ML estimates for materials that may not exist (not calculations)

* AlPd2Zn (I4/mmm), neutral vacant Pd site, Pd-rich conditions: ML-r²SCAN defect formation enthalpy ΔH_f 1.75 eV